These calculated values have been blurred a little, so none is exact

silicon, C_Si substitutional defect as a nearest neighbour of one N atom in an interstitial position by approximate HSE06 => binding energy when E_F lies at mid-gap 0.27 eV
InP [F-43m], Ta_int(+4), zinc-blende, unpaired electrons: 1 by approximate HSE06 => migration energy (in all three dimensions) 2.02 eV
AlN [P63mc], interstitial Ni diffusion, wurtzite, charge 0 by approximate r2SCAN => migration energy (within the (0 0 1) plane) 1.27 eV
wurtzite ZnO, S on the O sublattice directly beside one Li atom in place of a host Zn atom by approximate HSE06 (remark: Li_Zn–S_O(+5) can rearrange into a lower defect; Li_Zn–S_O(+5) may not be converged; Li_Zn–S_O(+3) has rearranged away from the named sites; Li_Zn–S_O(+3) may not be converged) => distance of the +5/+3 level below the conduction band 2.47 eV
HfZrO4 [Pc], C on O's site next to interstitial H, an ordered alloy by approximate HSE06 => E(-1/-3) − E_VBM 4.56 eV
β-Si3N4, Mg in place of one Si atom beside substitutional Al on the Si sublattice by approximate HSE06 => binding energy (positive if they attract) (Fermi level at the conduction band's bottom) -1.61 eV
α-Al2O3, nearest-neighbour configuration of N substituting for O and one Hf atom in place of a host Al atom by approximate HSE06 => binding energy for E_F pinned at mid-gap 0.91 eV
α-quartz SiO2, Zr_Si-O_i complex by approximate HSE06 => binding energy (positive if they attract) (between neutral defects) 0.57 eV
β-Ga2O3, nearest-neighbour configuration of substitutional Zn on the Ga site and Zn on the Ga sublattice by approximate HSE06 (remark: the host may rearrange around Zn_Ga–Zn_Ga(+1)) => +1/0 level, VBM-referenced 1.74 eV
bixbyite Sc2O3, Zr at a site normally held by Sc and a single Zr atom replacing Sc on neighbouring sites by approximate HSE06 => transition level above valence band (+2/0) 4.56 eV
rock-salt MgO, nearest-neighbour configuration of N on the O sublattice and a single N atom replacing O by approximate HSE06 => energy of the -1/-2 transition below the conduction band bottom 3.23 eV
crystalline InGaZnO4, with Ga and Zn ordered in rows, N(i) in charge state +3 by approximate r2SCAN => migration barrier (along [0 1 0]) 0.63 eV
ferroelectric orthorhombic HfO2, first-neighbour pair formed by the Mg-on-Hf substitution and Sc on the Hf sublattice by approximate HSE06 (remark: the host may rearrange around Mg_Hf–Sc_Hf(+1); the host may rearrange around Mg_Hf(+1)) => binding energy (positive if they attract) (Mg_Hf(+1) + Sc_Hf(0) → Mg_Hf–Sc_Hf(+1)) 1.04 eV
orthorhombic Si2N2O, interstitially diffusing Ag [+1] by approximate r2SCAN => migration energy (along [0 0 1]) 0.54 eV
CoSi2 [Fm-3m], substitutional W on the Co sublattice diffusing with a Co vacancy, fluorite-type by approximate r2SCAN => rate-limiting migration barrier (in all three dimensions) 2.08 eV
monoclinic ZrO2, first-neighbour pair formed by a single Si atom replacing Zr and the Si_Zr substitutional defect by approximate HSE06 => energy released by the reaction Si_Zr(0) + Si_Zr(0) → Si_Zr–Si_Zr(0) 0.73 eV
SiC [F-43m], diffusing Al interstitials [+3], 3C by approximate HSE06 => hopping barrier for long-range diffusion (in all three dimensions) 3.3 eV
quartz-type GeO2, vacancy of Ge next to a vacancy of O by approximate HSE06 (remark: the host may rearrange around v_Ge–v_O(-4); v_Ge–v_O(-4) may not be converged; v_Ge–v_O can rearrange into a lower defect; v_Ge(-4) may not be converged; v_Ge can rearrange into a lower defect) => association energy for v_Ge(-4) + v_O(0) → v_Ge–v_O(-4) 1.6 eV
hexagonal La2O3 [P-3m1], nearest-neighbor pair of substitutional Sr on the La sublattice and N at an O site by approximate HSE06 (remark: N_O–Sr_La(+6) may not be converged; the host may rearrange around N_O(+7); N_O(+7) may not be converged; the host may rearrange around Sr_La(+1)) => equilibrium binding energy at the host's own trapped hole's level 0.32 eV
diamond-cubic Ge [Fd-3m], bismuth atom occupying a germanium site paired with interstitial hydrogen by approximate HSE06 => energy gain upon Bi_Ge(+1) + H_i(-1) → Bi_Ge–H_i(0) 1.22 eV
BAs [F-43m], Ti migration by the interstitial mechanism, zinc-blende, charge +1, unpaired electrons: 3 by approximate r2SCAN (remark: If the spin changes on the way, to 1 unpaired electrons, the barrier in r2SCAN could be as low as 2.75 eV; If the spin changes on the way, to 1 unpaired electrons, the barrier in HSE06 could be as low as 2.76 eV) => kinetic barrier to long-range diffusion (in all three dimensions) 3.26 eV
CuAu-I ordered InGaAs2, nearest-neighbor pair of interstitial H and C replacing an As atom, an ordered alloy by approximate HSE06 => binding energy of the neutral pair 2.38 eV
BeO, interstitial B, q = +3, wurtzite by approximate HSE06 (remark: r2SCAN's barrier changed by +0.32 eV from the smaller supercell to the larger, so it may not be converged in the cell's size) => migration barrier (in all three dimensions) 2.42 eV
zinc-blende SiGe, complex of phosphorus at a silicon site and a silicon vacancy, an ordered alloy by approximate HSE06 (remark: P_Si–v_Si(+1) can rearrange into a lower defect; P_Si–v_Si can rearrange into a lower defect; P_Si(+1) can rearrange into a lower defect) => complex binding energy for total charge +1 0.03 eV